Surrogate-model predictions

Calculations on the β-Co(100)/tetragonal NbAs(001) interface with ML-predicted r2SCAN+rVV10 yield a work of separation of 4.69 J m⁻². With ML-predicted r2SCAN+rVV10, we obtain for the orthorhombic Ti3B4(001)/γ-Mg2GeO4(111) interface (remark: this method failed a lab check: work of separation) a work of separation of 3.42 J m⁻². Calculations on the BeAl2O4(101) (olivine type)–Pb(001) interface with ML-predicted r2SCAN+rVV10 (remark: this method failed a lab check: a work of adhesion's change between two substrates) yield a work of separation of 0.53 J m⁻². With ML-predicted r2SCAN+rVV10, we obtain for the orthorhombic InS(100)/tetragonal BaCu2O2(001) interface a work of separation of 1.02 J m⁻². Calculations on the 413 MAX phase AlTi4N3(0001)/monoclinic Te2O5(001) interface with ML-predicted r2SCAN+rVV10 (remark: this method failed a lab check: work of separation) yield a work of separation of 3.98 J m⁻². With ML-predicted r2SCAN+rVV10, we obtain for the orthorhombic CaAg(010)/1T-PtTe2(0001) interface a work of separation of 1.23 J m⁻². With ML-predicted r2SCAN+rVV10, we obtain for the tetragonal Ti5Si4(001)/cubic LaP(100) interface (remark: this method failed a lab check: work of separation) a work of separation of 1.75 J m⁻². With ML-predicted r2SCAN+rVV10, we obtain for the CaF2-type NiSi2(111)/trigonal Sm2O2S(0001) interface (remark: this method failed a lab check: work of separation) a work of separation of 1.99 J m⁻². With ML-predicted r2SCAN+rVV10, we obtain for Im-3m Mo(110) on P63/mmc Ru(0001) a work of separation of 5.49 J m⁻². Calculations on the cubic Ta3Al2C(100)/tetragonal Y2Ge2O7(001) interface with ML-predicted r2SCAN+rVV10 (remark: this method failed a lab check: work of separation) yield a work of separation of 2.37 J m⁻². With ML-predicted r2SCAN+rVV10, we obtain for the trigonal Sb2Te(0001)/cubic LaSn3(111) interface a work of separation of 0.71 J m⁻². Calculations on Fm-3m BaF2(111) on Fm-3m SrO(100) with ML-predicted r2SCAN+rVV10 yield a work of separation of 0.54 J m⁻². Calculations on Pmmn Ag3Sn(001) on R3c LiTaO3(11-20) with ML-predicted r2SCAN+rVV10 (remark: this method failed a lab check: work of separation) yield a work of separation of 0.59 J m⁻². Calculations on the hexagonal Nb3Se4(10-10)/body-centered cubic Mo(110) interface with ML-predicted r2SCAN+rVV10 yield a work of separation of 2.11 J m⁻². Calculations on the orthorhombic BaPd(010)/cubic Laves phase NdMg2(111) interface with ML-predicted r2SCAN+rVV10 yield a work of separation of 1.08 J m⁻². Calculations on the orthorhombic NaAlF4(010)/cubic GaSb(110) interface with ML-predicted r2SCAN+rVV10 yield a work of separation of 0.2 J m⁻². With ML-predicted r2SCAN+rVV10, we obtain for the tetragonal TmOI(001)/monoclinic Ga2O3(100) interface a work of separation of 0.27 J m⁻². Calculations on the trigonal Sb2Te(0001)/pyrochlore Bi2Ru2O7(111) interface with ML-predicted r2SCAN+rVV10 yield a work of separation of 0.61 J m⁻². With ML-predicted r2SCAN+rVV10, we obtain for the cubic Cu3TaSe4(100)/NaCl-type NdN(100) interface a work of separation of 1.15 J m⁻². Calculations on the face-centered cubic Pt(111)/antifluorite Rh2P(111) interface with ML-predicted r2SCAN+rVV10 yield a work of separation of 3.19 J m⁻². Calculations on the cubic ScSb(100)/MAX-phase Zr2InN(0001) interface with ML-predicted r2SCAN+rVV10 yield a work of separation of 2.8 J m⁻². With ML-predicted r2SCAN+rVV10, we obtain for P-3m1 Co2AlSi2(0001) on I4/mmm Y2BiO2(101) a work of separation of 1.65 J m⁻². With ML-predicted r2SCAN+rVV10, we obtain for the cubic HfC(100)/rhombohedral SrCN2(01-12) interface (remark: this method failed a lab check: work of separation) a work of separation of 0.82 J m⁻². With ML-predicted r2SCAN+rVV10, we obtain for P-31m BaSb2O6(10-11) on R-3 ZnTiO3(10-14) a work of separation of 1.22 J m⁻². Calculations on the MAX-phase Zr2InN(0001)/hexagonal TaB2(10-11) interface with ML-predicted r2SCAN+rVV10 yield a work of separation of 4.48 J m⁻². With ML-predicted r2SCAN+rVV10, we obtain for the cubic Ir3Ge7(100)/half-Heusler YNiSb(100) interface (remark: this method failed a lab check: work of separation) a work of separation of 2.18 J m⁻². With ML-predicted r2SCAN+rVV10, we obtain for Fm-3m Ca(110) on Pm-3m TmMg(100) a work of separation of 1.58 J m⁻². With ML-predicted r2SCAN+rVV10, we obtain for the cubic HfN(100)/tetragonal AgInS2(110) interface (remark: this method failed a lab check: work of separation) a work of separation of 1.58 J m⁻². Calculations on the C49 HfGe2(021)/cubic HfRu(111) interface with ML-predicted r2SCAN+rVV10 yield a work of separation of 3.81 J m⁻². With ML-predicted r2SCAN+rVV10, we obtain for the rhombohedral CaCN2(01-12)/orthorhombic perovskite NaMgF3(010) interface a work of separation of 0.87 J m⁻². Calculations on the tetragonal NbAs(001)/hexagonal SrAg5(0001) interface with ML-predicted r2SCAN+rVV10 yield a work of separation of 2.69 J m⁻². With ML-predicted r2SCAN+rVV10, we obtain for Fm-3m Pt(111) on Fm-3m PbF2(110) (remark: this method failed a lab check: work of separation) a work of separation of 0.64 J m⁻².